ML estimates for materials that may not exist (not calculations)

At the ML-r²SCAN+rVV10 shifted to the HSE06 gap level, triclinic FrIn$_2$H$_4$Ru$_2$ICl$_{18}$ (space group P$\bar{1}$, #2) shows a photon energy at which the direct absorption coefficient reaches 10 μm⁻¹ of 2.15 eV.
At the ML-r²SCAN shifted to the HSE06 gap level, orthorhombic BiScS$_3$ (space group Pnma, #62) shows a photon energy at which the direct absorption coefficient reaches 10 μm⁻¹ of 2.97 eV.
According to ML-r²SCAN+U shifted to the HSE06 gap, orthorhombic ZnCrIO$_4$ (space group Imma, #74) has a photon energy at which the direct absorption coefficient reaches 10 μm⁻¹ of 3.42 eV.
According to ML-r²SCAN+U+rVV10 shifted to the HSE06 gap, trigonal ThVI$_6$ (space group P$\bar{3}$1m, #162) has a photon energy at which the direct absorption coefficient reaches 10 μm⁻¹ of 3.63 eV.
At the ML-r²SCAN+rVV10 shifted to the HSE06 gap level, monoclinic Cs$_2$NaPaS$_4$ (space group P2/m, #10) shows a photon energy at which the direct absorption coefficient reaches 10 μm⁻¹ of 3.31 eV.
According to ML-r²SCAN shifted to the HSE06 gap, orthorhombic PdScF$_5$ (space group Immm, #71) has a photon energy at which the direct absorption coefficient reaches 10 μm⁻¹ of 4.76 eV.
According to ML-r²SCAN+U shifted to the HSE06 gap, orthorhombic DyBiO$_3$ (space group Pnma, #62) has a photon energy at which the direct absorption coefficient reaches 10 μm⁻¹ of 4.56 eV.
According to ML-r²SCAN+rVV10 shifted to the HSE06 gap, rhombohedral Cs$_3$RbI$_4$Cl$_8$ (space group R$\bar{3}$m, #166) has a photon energy at which the direct absorption coefficient reaches 10 μm⁻¹ of 3.70 eV.
According to ML-r²SCAN shifted to the HSE06 gap, rhombohedral Cs$_4$(HSeO$_4$)$_2$(H$_3$PO$_4$)(SeO$_4$) (space group R$\bar{3}$m, #166) has a photon energy at which the direct absorption coefficient reaches 10 μm⁻¹ of 7.39 eV.
According to ML-r²SCAN shifted to the HSE06 gap, monoclinic SrCd$_3$As$_2$O$_8$(OH)$_2$ (space group C2/m, #12) has a photon energy at which the direct absorption coefficient reaches 10 μm⁻¹ of 5.44 eV.
At the ML-r²SCAN+rVV10 shifted to the HSE06 gap level, monoclinic TaScS$_4$ (space group Pm, #6) shows a photon energy at which the direct absorption coefficient reaches 10 μm⁻¹ of 2.17 eV.
At the ML-r²SCAN+rVV10 shifted to the HSE06 gap level, monoclinic C$_3$H$_{12}$BiBr$_3$N$_6$S$_3$ (space group Cc, #9) shows a photon energy at which the direct absorption coefficient reaches 10 μm⁻¹ of 3.89 eV.
According to ML-r²SCAN shifted to the HSE06 gap, monoclinic As$_7$O$_5$F$_{11}$ (space group C2, #5) has a photon energy at which the direct absorption coefficient reaches 10 μm⁻¹ of 5.91 eV.
At the ML-r²SCAN+rVV10 shifted to the HSE06 gap level, monoclinic PdOS (space group C2/m, #12) shows a photon energy at which the direct absorption coefficient reaches 10 μm⁻¹ of 2.14 eV.
At the ML-r²SCAN shifted to the HSE06 gap level, tetragonal CsCuCl$_2$F (space group I4/mcm, #140) shows a photon energy at which the direct absorption coefficient reaches 10 μm⁻¹ of 3.23 eV.
According to ML-r²SCAN shifted to the HSE06 gap, rhombohedral SrTa$_2$O$_3$(PO$_4$)$_2$ (space group R$\bar{3}$c, #167) has a photon energy at which the direct absorption coefficient reaches 10 μm⁻¹ of 5.24 eV.